Machine-learning estimates, not calculations

Within ML-estimated hybrid DFT (HSE06), Nb on Ga's site next to S on N's site in wurtzite GaN (space group P63mc) is found to have a complex binding energy (energy released on pairing) for n-type limit, E$_F$ = E$_c$ of 0.38 eV.
Within ML-predicted hybrid DFT (HSE06), Mg on Al's site next to interstitial Li in θ-Al2O3 (space group C2/m) is found to have a complex binding energy (energy released on pairing) for (Mg$_{Al}$-Li$_{i}$)$^{1+}$ from Mg$_{Al}^{0}$ + Li$_{i}^{1+}$ of 0.3 eV.
Within ML-hybrid DFT (HSE06), Ba on Hf's site next to Sr on Hf's site in monoclinic HfO2 (space group P21/c) is found to have a complex binding energy (energy released on pairing) for (Ba$_{Hf}$-Sr$_{Hf}$)$^{2-}$ from Ba$_{Hf}^{0}$ + Sr$_{Hf}^{2-}$ of 1.03 eV.
Within ML-estimated hybrid DFT (HSE06), the complex formed by manganese on a lattice site and boron on a lattice site in diamond cubic Si is found to have a complex binding energy (energy released on pairing) for n-type limit, E$_F$ = E$_c$ of 0.13 eV.
Within ML-estimated hybrid DFT (HSE06), the complex formed by copper in an interstitial position and an arsenic-on-oxygen substitution in β-Ga$_2$O$_3$ (space group C2/m, monoclinic) is found to have a complex binding energy (energy released on pairing) for (As$_{O}$-Cu$_{i}$)$^{0}$ from As$_{O}^{1-}$ + Cu$_{i}^{1+}$ of 1.01 eV.
Within ML-predicted hybrid DFT (HSE06), the complex formed by a calcium-on-lanthanum substitution and a beryllium-on-lanthanum substitution in rhombohedral AlLaO$_3$ is found to have a complex binding energy (energy released on pairing) for (Be$_{La}$-Ca$_{La}$)$^{1+}$ from Be$_{La}^{2+}$ + Ca$_{La}^{1-}$ of 0.6 eV.
The complex formed by a zirconium-on-carbon substitution and a nitrogen-on-carbon substitution in 4H-SiC (space group P6$_3$mc, hexagonal) was studied in estimated hybrid DFT (HSE06), where its complex binding energy (energy released on pairing) for (N$_{C}$-Zr$_{C}$)$^{1+}$ from N$_{C}^{1+}$ + Zr$_{C}^{0}$ equals 0.44 eV.
The complex formed by chromium in an interstitial position and a copper-on-gallium substitution in cubic GaAs was studied in surrogate hybrid DFT (HSE06), where its complex binding energy (energy released on pairing) for (Cu$_{Ga}$-Cr$_{i}$)$^{1-}$ from Cu$_{Ga}^{2-}$ + Cr$_{i}^{1+}$ equals 0.99 eV.
Within surrogate hybrid DFT (HSE06), the complex formed by a tantalum-on-cadmium substitution and a lanthanum-on-cadmium substitution in zinc-blende CdTe (space group F$\bar{4}$3m, cubic) is found to have a complex binding energy (energy released on pairing) for neutral defects of -0.16 eV.
The complex formed by a sulfur-on-oxygen substitution and an iodine-on-oxygen substitution in quartz (SiO$_2$) (space group P3$_2$21, trigonal) was studied in ML-estimated hybrid DFT (HSE06), where its complex binding energy (energy released on pairing) for neutral defects equals 0.46 eV.
Within ML-predicted hybrid DFT (HSE06), the complex formed by a silicon-on-tin substitution and a potassium-on-tin substitution in α-SnO is found to have a complex binding energy (energy released on pairing) for neutral defects of 0.43 eV.
The complex formed by a nitrogen interstitial and an aluminum-site vacancy in wurtzite AlN was studied in ML-predicted hybrid DFT (HSE06), where its complex binding energy (energy released on pairing) for (V$_{Al}$-N$_{i}$)$^{2-}$ from V$_{Al}^{2-}$ + N$_{i}^{0}$ equals 2.93 eV.
Within ML-predicted hybrid DFT (HSE06), the complex formed by a silicon-on-boron substitution and a calcium-on-boron substitution in h-BN is found to have a complex binding energy (energy released on pairing) for (Ca$_{B}$-Si$_{B}$)$^{1+}$ from Ca$_{B}^{0}$ + Si$_{B}^{1+}$ of 0.87 eV.
The complex formed by sodium in an interstitial position and a carbon interstitial in diamond (C) was studied in ML-estimated hybrid DFT (HSE06), where its complex binding energy (energy released on pairing) for neutral defects equals 4.29 eV.
The complex formed by cobalt in an interstitial position and a tungsten-on-hafnium substitution in hafnium zirconium oxide HfZrO$_4$ (space group Pc, monoclinic) (compositionally ordered alloy) was studied in estimated hybrid DFT (HSE06), where its complex binding energy (energy released on pairing) for (W$_{Hf}$-Co$_{i}$)$^{4-}$ from W$_{Hf}^{3-}$ + Co$_{i}^{1-}$ equals 0.89 eV.
Within ML-estimated hybrid DFT (HSE06), the complex formed by a strontium-on-zirconium substitution and a selenium-on-oxygen substitution in monoclinic ZrO$_2$ is found to have a complex binding energy (energy released on pairing) for (Se$_{O}$-Sr$_{Zr}$)$^{4+}$ from Se$_{O}^{4+}$ + Sr$_{Zr}^{0}$ of 1.56 eV.